Estimated by a model fitted to DFT

rhombohedral SbI3 (10-11)/orthorhombic Ca2Si (001) was studied in ML-predicted r2SCAN+rVV10, where its work of separation equals 1.36 J m⁻². CaMoO4 (001) (scheelite structure) with an Ir (111) overlayer was studied in ML-predicted r2SCAN+rVV10 (remark: this method failed a lab check: a work of adhesion's change between two substrates), where its work of separation equals 0.85 J m⁻². Within ML-predicted r2SCAN+rVV10, tetragonal HfO2 (101)/hexagonal GaS (0001) is found to have a work of separation of 0.47 J m⁻². Within ML-predicted r2SCAN+rVV10, FeB-type ZrGe (010)/tetragonal Ir3Si (001) is found to have a work of separation of 4.45 J m⁻².